Estimates for ideal, clean interfaces

{"compound": "PbS(100)/CoAl₂O₄(100) junction", "method": "ML-predicted r²SCAN+rVV10", "work of separation per unit area [J m⁻²]": 1.37}
{"compound": "P213 PtAl(110) on P-62m TaN(11-20)", "method": "ML-predicted r²SCAN+rVV10", "work of separation per unit area [J m⁻²]": 2.02}
{"compound": "Co₂B(211)/Nb₆C₅(11-1) junction", "method": "ML-predicted r²SCAN+rVV10", "work of separation per unit area [J m⁻²]": 3.32}
{"compound": "In(110)/Ni₂B(211) junction", "method": "ML-predicted r²SCAN+rVV10", "work of separation per unit area [J m⁻²]": 2.53}
{"compound": "HfB₂(11-20)/RbLaO₂(10-14) junction", "method": "ML-predicted r²SCAN+rVV10", "remark": "this method failed a lab check: work of separation", "work of separation per unit area [J m⁻²]": 1.25}
{"compound": "Mg(0001)/WC(10-11) junction", "method": "ML-predicted r²SCAN+rVV10", "work of separation per unit area [J m⁻²]": 2.62}
{"compound": "Ir(111)/La₄O₄Se₃(110) junction", "method": "ML-predicted r²SCAN+rVV10", "remark": "this method failed a lab check: work of separation", "work of separation per unit area [J m⁻²]": 1.79}
{"compound": "YPt₃(111)/MoSe₂(0001) junction", "method": "ML-predicted r²SCAN+rVV10", "remark": "this method failed a lab check: work of separation", "work of separation per unit area [J m⁻²]": 1.18}
{"compound": "GaP(111)B/Nd₂O₃(01-11) junction", "method": "ML-predicted r²SCAN+rVV10", "work of separation per unit area [J m⁻²]": 1.17}
{"compound": "Ru(10-10)/RbN₃(101) junction", "method": "ML-predicted r²SCAN+rVV10", "remark": "this method failed a lab check: work of separation", "work of separation per unit area [J m⁻²]": 0.78}
{"compound": "TlBr(100)/LaOF(100) junction", "method": "ML-predicted r²SCAN+rVV10", "work of separation per unit area [J m⁻²]": 0.57}
{"compound": "HoTl(100)/Au(110) junction", "method": "ML-predicted r²SCAN+rVV10", "work of separation per unit area [J m⁻²]": 3.54}
{"compound": "Ce(001)/Nb₂C(01−11) (anti-CdI2 structure)", "method": "ML-predicted r²SCAN+rVV10", "remark": "this method has passed no lab check, and failed one on pairs that react", "interface separation energy [J m⁻²]": 3}
{"compound": "InTe(100)/Pt(111) junction", "method": "ML-predicted r²SCAN+rVV10", "work of separation per unit area [J m⁻²]": 2.13}
{"compound": "Cu₆Sn₅(100)/TaSb₂(10-1) junction", "method": "ML-predicted r²SCAN+rVV10", "work of separation per unit area [J m⁻²]": 1.35}
{"compound": "Li₂Se(111)/Bi₂Te₂S(0001) junction", "method": "ML-predicted r²SCAN+rVV10", "work of separation per unit area [J m⁻²]": 0.35}